Values estimated by a neural network for real and hypothetical materials

Formula & Symmetry & Method & Binding energy E_pol of a hole polaron [meV] \\
\hline
AcAl7N8 & Cm & ML-r²SCAN & 218 \\
calcium arsenide (Ca3As2) & Ia-3 & ML-r²SCAN & 91 \\